Machine-learning estimates, not calculations

ML-predicted r²SCAN+rVV10 gives cubic Nb3Sn (110) on top of bcc Mo (110) a work of separation of 5.1 J/m².

ML-predicted r²SCAN+rVV10 gives Pm-3n W(100) on P-3m1 Ti2O(10-10) a work of separation of 5.8 J/m².

ML-predicted r²SCAN+rVV10 predicts that orthorhombic TiSi (110) on top of cubic TaC (100) has a work of separation of 1.7 J/m².

ML-predicted r²SCAN+rVV10 predicts that Sn(100) on SiO2(001) (α-cristobalite structure) (remark: this method failed a lab check: a work of adhesion's change between two substrates) has a work of separation of 1.2 J/m².

ML-predicted r²SCAN+rVV10 gives WC-type MoP (10-11) on top of orthorhombic SrCaSi (101) (remark: this method failed a lab check: work of separation) a work of separation of 2 J/m².

ML-predicted r²SCAN+rVV10 predicts that pyrochlore Bi2Ir2O7 (110) on top of cubic BaZrO3 (110) (remark: this method failed a lab check: work of separation) has a work of separation of 1.8 J/m².

ML-predicted r²SCAN+rVV10 predicts that monoclinic CoGe (110) on top of α-CdP2 (110) (remark: this method failed a lab check: work of separation) has a work of separation of 1.6 J/m².

ML-predicted r²SCAN+rVV10 gives NaTl-type LiGa (111) on top of cubic CeO2 (111) (remark: this method failed a lab check: work of separation) a work of separation of 1.3 J/m².

ML-predicted r²SCAN+rVV10 predicts that pyrite-type PdSb2 (111) on top of trigonal HfS2 (0001) (remark: this method failed a lab check: work of separation) has a work of separation of 0.8 J/m².

ML-predicted r²SCAN+rVV10 predicts that monoclinic Li3TaO4 (001) on top of orthorhombic Sr2In2O5 (100) has a work of separation of 1.6 J/m².

ML-predicted r²SCAN+rVV10 predicts that L10 MnPt (110) on top of rhombohedral RbYS2 (10-14) (remark: this method failed a lab check: work of separation) has a work of separation of 1.2 J/m².

ML-predicted r²SCAN+rVV10 predicts that R-3m NaRhO2(10-14) on R-3 Ba2BiSbO6(01-12) has a work of separation of 0.8 J/m².

ML-predicted r²SCAN+rVV10 gives cubic KZnF3 (110) on top of cubic ZnAl2O4 (110) a work of separation of 2.2 J/m².

ML-predicted r²SCAN+rVV10 predicts that Fm-3m Cu(110) on P63/mmc V2AlC(0001) has a work of separation of 4.1 J/m².

ML-predicted r²SCAN+rVV10 gives hexagonal ScB2 (11-20) on top of tetragonal Mo2B (001) a work of separation of 4.5 J/m².

ML-predicted r²SCAN+rVV10 predicts that hexagonal V2AlC (0001) on top of cubic CeO2 (111) (remark: this method failed a lab check: work of separation) has a work of separation of 3.4 J/m².

ML-predicted r²SCAN+rVV10 predicts that orthorhombic V2MoO8 (010) on top of cubic ZrO2 (110) has a work of separation of 1.4 J/m².

ML-predicted r²SCAN+rVV10 gives bcc Nb (100) on top of tetragonal Fe2B (001) a work of separation of 4.7 J/m².

ML-predicted r²SCAN+rVV10 predicts that fcc Cu (111) on top of hexagonal Ti5Si3 (10-10) has a work of separation of 3.5 J/m².

ML-predicted r²SCAN+rVV10 gives rhombohedral KErTe2 (0001) on top of orthorhombic Sn2S3 (001) a work of separation of 0.4 J/m².

ML-predicted r²SCAN+rVV10 gives rhombohedral Y2C (10-14) on top of tetragonal CuAu (101) a work of separation of 2.5 J/m².

ML-predicted r²SCAN+rVV10 predicts that Pnma SrSnO3(001) on Fd-3m Co3O4(110) has a work of separation of 2.6 J/m².

ML-predicted r²SCAN+rVV10 predicts that P6/mmm LaCu2(0001) on Pm-3m SrTl(111) has a work of separation of 1.8 J/m².

ML-predicted r²SCAN+rVV10 predicts that hexagonal TaSi2 (10-10) on top of rhombohedral PdCoO2 (0001) has a work of separation of 5.1 J/m².

ML-predicted r²SCAN+rVV10 gives monoclinic TaSe3 (001) on top of tetragonal TaTe4 (100) a work of separation of 0.3 J/m².

ML-predicted r²SCAN+rVV10 gives Pm-3m CsPbBr3(100) on I4/mmm Ba2ZnN2(001) a work of separation of 0.8 J/m².

ML-predicted r²SCAN+rVV10 predicts that fcc Co (111) on top of tetragonal PdS (101) (remark: this method failed a lab check: work of separation) has a work of separation of 2.3 J/m².

ML-predicted r²SCAN+rVV10 predicts that Pmmn Ag3Sn(001) on Cmcm TaB(111) has a work of separation of 2.3 J/m².

ML-predicted r²SCAN+rVV10 predicts that hexagonal Zr (10-10) on top of tetragonal Cu2ZnGeS4 (103) (remark: this method failed a lab check: work of separation) has a work of separation of 3.4 J/m².

ML-predicted r²SCAN+rVV10 predicts that Pm-3n Nb3Pt(110) on P-6m2 InSe(0001) (remark: this method failed a lab check: work of separation) has a work of separation of 2.3 J/m².